| Compound | Space group | Case | Theory | Result |
|---|---|---|---|---|
| MnSn(FeO3)2 | Pc | at 300 K | ML-r²SCAN+U | κL (isotopically pure) 6.1 W/m-K |
| Cu₂CdBiOK₃ | No. 1 | at T = 300 K | ML-DFT-r2SCAN | κL (isotopically pure) 0.70 W/m-K |
| Ba₅HfZn₃S₃O₇ | No. 2 | temperature: 300 | ML-DFT-r2SCAN | average lattice thermal conductivity κL at room temperature without isotope scattering (Boltzmann transport equation, r2SCAN) 1.75 W/m-K |
| Na₄Bi₃InS₈ | No. 166 | temperature: 300 | ML-DFT-r2SCAN | average lattice thermal conductivity κL at room temperature without isotope scattering (Boltzmann transport equation, r2SCAN) 1.34 W/m-K |
| PbGeTeSe | No. 31 | at T = 300 K | ML-r²SCAN+rVV10 | κL (isotopically pure) 1.18 W/m-K |
| Zn₅Se₄Te | No. 82 | temperature: 300 | ML-DFT-r2SCAN | average lattice thermal conductivity κL at room temperature without isotope scattering (Boltzmann transport equation, r2SCAN) 13.1 W/m-K |
| Ag2BeSnTe4 | I-4 | at 300 K | ML-r²SCAN+rVV10 | κL (isotopically pure) 1.62 W/m-K |
| HgB₄Sb₄Se | No. 160 | - | ML-DFT-r2SCAN | average lattice thermal conductivity κL at room temperature without isotope scattering (Boltzmann transport equation, r2SCAN) 7.6 W/m-K |
| rhombohedral DyOF | - | - | ML-DFT-r2SCAN | average lattice thermal conductivity κL at room temperature without isotope scattering (Boltzmann transport equation, r2SCAN) 7.0 W/m-K |
| Ba₃RaTiO₇ | No. 1 | at T = 300 K | ML-DFT-r2SCAN | κL (isotopically pure) 0.86 W/m-K |
| TlSO₂Br | No. 8 | at T = 300 K | ML-DFT-r2SCAN | κL (isotopically pure) 0.48 W/m-K |
| Mg₃Al₂Cu₁₀N₃₀ | No. 58 | at T = 300 K | ML-r²SCAN+U | κL (isotopically pure) 2.95 W/m-K |
| Sr9Ca17CdO27 | P1 | - | ML-DFT-r2SCAN | average lattice thermal conductivity κL at room temperature without isotope scattering (Boltzmann transport equation, r2SCAN) 5.2 W/m-K |
| HgCd₂S₃ | No. 9 | at T = 300 K | ML-r²SCAN+rVV10 | κL (isotopically pure) 0.96 W/m-K |
| Al2In2CuGe6N11 | C2/c | at 300 K | ML-r²SCAN+rVV10 | κL (isotopically pure) 15.4 W/m-K |
| SnGeSiS₆ | No. 14 | - | ML-r²SCAN+rVV10 | average lattice thermal conductivity κL at room temperature without isotope scattering (Boltzmann transport equation, r2SCAN) 1.17 W/m-K |
| VO(OH) | No. 7 | at T = 300 K | ML-r²SCAN+U | κL (isotopically pure) 17.8 W/m-K |
| W3Sb2O12 | R32 | at 300 K | ML-r²SCAN+U | κL (isotopically pure) 0.93 W/m-K |
| HgBe₃Te₄ | No. 1 | - | ML-r²SCAN+rVV10 | average lattice thermal conductivity κL at room temperature without isotope scattering (Boltzmann transport equation, r2SCAN) 4.8 W/m-K |
| KFeI₃ | No. 62 | at T = 300 K | ML-r²SCAN+U | κL (isotopically pure) 0.60 W/m-K |
| Cu₃TaSe₃S | No. 160 | - | ML-DFT-r2SCAN | average lattice thermal conductivity κL at room temperature without isotope scattering (Boltzmann transport equation, r2SCAN) 5.0 W/m-K |
| Cu₂GeSe₂S | No. 36 | - | ML-DFT-r2SCAN | average lattice thermal conductivity κL at room temperature without isotope scattering (Boltzmann transport equation, r2SCAN) 4.9 W/m-K |
| PbMg₂O₄ | No. 74 | at T = 300 K | ML-DFT-r2SCAN | κL (isotopically pure) 15.4 W/m-K |
| TiSnS₃ | No. 62 | at T = 300 K | ML-r²SCAN+rVV10 | κL (isotopically pure) 1.60 W/m-K |